Calculated results with some random noise added

At the approximate HSE06 hybrid DFT level, hafnium incorporated on the gallium sublattice next to beryllium incorporated on the gallium sublattice in monoclinic Ga2O3 shows a binding energy (positive if they attract) (Be_Ga(-1) + Hf_Ga(+1) → Be_Ga–Hf_Ga(0)) of 1.09 eV.
According to approximate HSE06 hybrid DFT, titanium incorporated on the hafnium sublattice next to lutetium incorporated on the hafnium sublattice in monoclinic HfO2 has a binding energy (positive if they attract) (Fermi level at the conduction band's bottom) of -0.75 eV.